Compound  Symmetry  Method  Remark  Result
Ba2In7Sn  P-4m2  ML-DFT-r2SCAN  -  B0 39.5 GPa
amorphous Si0.51Hf0.28Ca0.21O1.05N0.49  -  ML-DFT-r2SCAN  a learned potential made the glass  static dielectric constant 11.4